{"formula": "Bi4Cu3La3", "sg": "#220", "case": "interstitial Zn", "xc": "an ML model of the study of a defect (r2SCAN+rVV10, against HSE06's band edges)", "remark": "further charges may be stable", "defect's formation energy in mid-gap, under the growth that favours it [eV]": 2.60}
{"formula": "trigermanium tetranitride", "sg": "#159", "case": "Ge vacancy defect, at the defect's most favorable μ limit", "xc": "ML-r2SCAN with HSE06 band edges", "remark": "further charges may be stable", "formation energy with Fermi level in mid gap [eV]": 6.57}
{"formula": "BaB2Se4", "sg": "Cccm", "case": "Be on B's site, in the growth that favours it most", "xc": "ML-r2SCAN+rVV10 with HSE06 band edges", "remark": "further charges may be stable", "formation energy with Fermi level in mid gap [eV]": 0.16}
{"formula": "KFeH30C18N5O11", "sg": "#148", "case": "O self-interstitial, at the defect's most favorable μ limit", "xc": "ML-r2SCAN with HSE06 band edges", "remark": "further charges may be stable", "formation energy with Fermi level in mid gap [eV]": 1.73}
{"formula": "Mg3ZnS4", "sg": "P-43m", "case": "Li on Mg's site, in the growth that favours it most", "xc": "ML-r2SCAN with HSE06 band edges", "remark": "further charges may be stable", "formation energy with Fermi level in mid gap [eV]": 0.21}
{"formula": "ordered Mg0.25Cd0.75S", "sg": "#215", "case": "interstitial H, at the defect's most favorable μ limit", "xc": "ML-r2SCAN+rVV10 with HSE06 band edges", "remark": "further charges may be stable", "formation energy with Fermi level in mid gap [eV]": 1.37}
{"formula": "ZnAg2SiSe4", "sg": "#82", "case": "Al incorporated on the Zn sublattice, at the defect's most favorable μ limit", "xc": "ML-r2SCAN with HSE06 band edges", "remark": "further charges may be stable", "formation energy with Fermi level in mid gap [eV]": 0.39}
{"formula": "In7GaAs8", "sg": "P4/mmm", "case": "interstitial In, in the growth that favours it most", "xc": "ML-r2SCAN+rVV10 with HSE06 band edges", "remark": "further charges may be stable", "formation energy with Fermi level in mid gap [eV]": 1.00}
{"formula": "Bi12SnO20", "sg": "I23", "case": "Ho on Bi's site", "xc": "an ML model of the study of a defect (r2SCAN, against HSE06's band edges)", "remark": "further charges may be stable", "defect's formation energy in mid-gap, under the growth that favours it [eV]": 0.69}
{"formula": "MgB2C2", "sg": "#64", "case": "Ni incorporated on the Mg sublattice, at the defect's most favorable μ limit", "xc": "ML-r2SCAN with HSE06 band edges", "remark": "further charges may be stable", "formation energy with Fermi level in mid gap [eV]": 2.01}
{"formula": "B4As3P", "sg": "#31", "case": "interstitial H", "xc": "an ML model of the study of a defect (r2SCAN, against HSE06's band edges)", "remark": "further charges may be stable", "defect's formation energy in mid-gap, under the growth that favours it [eV]": 2.82}
{"formula": "ScN", "sg": "Fm-3m", "case": "interstitial N, in the growth that favours it most", "xc": "ML-r2SCAN with HSE06 band edges", "remark": "further charges may be stable", "formation energy with Fermi level in mid gap [eV]": 5.06}
{"formula": "GaMgON", "sg": "#29", "case": "interstitial H", "xc": "an ML model of the study of a defect (r2SCAN, against HSE06's band edges)", "remark": "further charges may be stable", "defect's formation energy in mid-gap, under the growth that favours it [eV]": 1.05}
{"formula": "RuSi8As8S7", "sg": "#1", "case": "S vacancy defect, at the defect's most favorable μ limit", "xc": "ML-r2SCAN+rVV10 with HSE06 band edges", "remark": "further charges may be stable", "formation energy with Fermi level in mid gap [eV]": 1.72}
{"formula": "Na5Pr4Ge4O16F", "sg": "I-4", "case": "Na vacancy, in the growth that favours it most", "xc": "ML-r2SCAN with HSE06 band edges", "remark": "further charges may be stable", "formation energy with Fermi level in mid gap [eV]": 0.39}
{"formula": "BaRbTeF", "sg": "P4/nmm", "case": "K on Ba's site, in the growth that favours it most", "xc": "ML-r2SCAN with HSE06 band edges", "remark": "further charges may be stable", "formation energy with Fermi level in mid gap [eV]": -0.26}
{"formula": "dimagnesium diborate", "sg": "#2", "case": "Be incorporated on the B sublattice, at the defect's most favorable μ limit", "xc": "ML-r2SCAN with HSE06 band edges", "remark": "further charges may be stable", "formation energy with Fermi level in mid gap [eV]": 0.27}
{"formula": "ordered Hf0.5Ti0.5O2", "sg": "#2", "case": "Sb incorporated on the O sublattice, at the defect's most favorable μ limit", "xc": "ML-r2SCAN with HSE06 band edges", "remark": "further charges may be stable", "formation energy with Fermi level in mid gap [eV]": 3.15}
{"formula": "ScCuS2", "sg": "#156", "case": "Ti incorporated on the Cu sublattice, at the defect's most favorable μ limit", "xc": "ML-r2SCAN with HSE06 band edges", "remark": "further charges may be stable", "formation energy with Fermi level in mid gap [eV]": 1.65}
{"formula": "BeP2", "sg": "C2/c", "case": "Si on P's site, in the growth that favours it most", "xc": "ML-r2SCAN with HSE06 band edges", "remark": "further charges may be stable", "formation energy with Fermi level in mid gap [eV]": 1.53}
{"formula": "bismuth oxytelluride", "sg": "#139", "case": "interstitial H", "xc": "an ML model of the study of a defect (r2SCAN, against HSE06's band edges)", "remark": "further charges may be stable", "defect's formation energy in mid-gap, under the growth that favours it [eV]": 1.24}
{"formula": "GeAsSe", "sg": "#12", "case": "Br incorporated on the Se sublattice, at the defect's most favorable μ limit", "xc": "ML-r2SCAN+rVV10 with HSE06 band edges", "remark": "further charges may be stable", "formation energy with Fermi level in mid gap [eV]": 1.20}
{"formula": "YAsO4", "sg": "I41/amd", "case": "interstitial As, in the growth that favours it most", "xc": "ML-r2SCAN with HSE06 band edges", "remark": "further charges may be stable", "formation energy with Fermi level in mid gap [eV]": 4.47}
{"formula": "SbAs6Ir3RuO", "sg": "#14", "case": "Sb vacancy defect, at the defect's most favorable μ limit", "xc": "ML-r2SCAN with HSE06 band edges", "remark": "further charges may be stable", "formation energy with Fermi level in mid gap [eV]": 2.77}
{"formula": "ZnSr5Te6", "sg": "#12", "case": "Li incorporated on the Sr sublattice, at the defect's most favorable μ limit", "xc": "ML-r2SCAN+rVV10 with HSE06 band edges", "remark": "further charges may be stable", "formation energy with Fermi level in mid gap [eV]": 0.19}
{"formula": "Y2Mg3N4", "sg": "#15", "case": "interstitial Be", "xc": "an ML model of the study of a defect (r2SCAN, against HSE06's band edges, with one trapped carrier's self-interaction removed)", "remark": "further charges may be stable", "defect's formation energy in mid-gap, under the growth that favours it [eV]": 0.55}
{"formula": "sodium metaniobate", "sg": "#12", "case": "Ca incorporated on the Na sublattice, at the defect's most favorable μ limit", "xc": "ML-r2SCAN with HSE06 band edges", "remark": "further charges may be stable", "formation energy with Fermi level in mid gap [eV]": -1.06}
{"formula": "Bi2PdRuZr2", "sg": "#122", "case": "Ru self-interstitial, at the defect's most favorable μ limit", "xc": "ML-r2SCAN with HSE06 band edges", "remark": "further charges may be stable", "formation energy with Fermi level in mid gap [eV]": 2.55}
{"formula": "MgTa2S6", "sg": "#12", "case": "S vacancy defect, at the defect's most favorable μ limit", "xc": "ML-r2SCAN+rVV10 with HSE06 band edges", "remark": "further charges may be stable", "formation energy with Fermi level in mid gap [eV]": 0.72}
{"formula": "Ga5C3N", "sg": "#194", "case": "C-on-Ga antisite defect, at the defect's most favorable μ limit", "xc": "ML-r2SCAN with HSE06 band edges", "remark": "further charges may be stable", "formation energy with Fermi level in mid gap [eV]": 2.49}
{"formula": "Tm2SrO4", "sg": "#63", "case": "interstitial H", "xc": "an ML model of the study of a defect (r2SCAN, against HSE06's band edges)", "remark": "further charges may be stable", "defect's formation energy in mid-gap, under the growth that favours it [eV]": 0.31}
{"formula": "ordered Ge0.25Si0.75", "sg": "#115", "case": "interstitial Cu", "xc": "an ML model of the study of a defect (r2SCAN, against HSE06's band edges)", "remark": "further charges may be stable", "defect's formation energy in mid-gap, under the growth that favours it [eV]": 1.51}